Values estimated by a neural network.

ZnSiAsP (Cc, monoclinic), temperature: 300
functional: ML-r²SCAN+rVV10
average lattice thermal conductivity κL at 300 K without isotope scattering (Boltzmann transport equation, r2SCAN): 23.6 W m-1 K-1

CH4 (I-42m, tetragonal), (101)-oriented surface, from the bulk band edges
functional: ML-HSE06
ionisation energy: 8.35 eV

Y3Sc15Ni4Ge3Ir12 (P4/mmm, tetragonal)
functional: ML-r2SCAN
compression modulus: 140 GPa

Fddd TiSi2(111) on R-3m LiCoO2(0001)
functional: ML-r²SCAN+rVV10 with HSE06 band edges
remark: this method failed a lab check
Schottky barrier to the conduction band: 2.36 eV

Ta2V7F25 (P21/m, monoclinic)
functional: ML-r²SCAN+U and PBEsol+U
ε(0): 6.22

a-ZrO2–CaSr interface
functional: ML-r2SCAN
remark: a learned potential made the glass; this method failed a lab check
EWF: 3.50 eV

Ge3Au2 (I4/mmm, tetragonal), (001)-oriented surface
functional: ML-RPBE
RPBE adsorption energy of H: 0.33 eV

Sc8CdO5 (C2/m, monoclinic)
functional: ML-r2SCAN
compression modulus: 118 GPa

InOF(100) contacted by body-centered cubic W(110)
functional: ML-r²SCAN+rVV10 with HSE06 band edges
remark: this method failed a lab check
Schottky barrier to the conduction band: -0.36 eV

Rb2AgAs (Cmcm)
functional: ML-r²SCAN+rVV10
mh: 3.24 m_0

Ta2MoN (Pmn21), (010) surface
functional: ML-r2SCAN
γ_surf: 2.75 J/m2

Cs2NaGaBr6 (P-3m1, trigonal)
functional: ML-r²SCAN+rVV10
me*: 0.54 m_0